Estimates, from a fitted model

For each compound: ML-estimated θ_D [kelvin]; ML-estimated heat of formation [eV/atom]; ML-estimated bulk modulus [GPa]; ML-estimated shear modulus [GPa]
Y0.1Er0.9Fe2Sn2: 283 -0.33 90 41.1
SrAs: 252 -1.20 46 24.5
CeRu4C12: 505 0.09 180 83
ZrAsRh (space group Pnma): 380 -1.13 180 84
V5P3: 559 -0.86 190 108
ErIr2Al: 292 -0.90 200 74
ZnCu2Sb2: 253 -0.08 72 29.1
Ba2MnZn2P2O2: 276 -1.59 66 43.1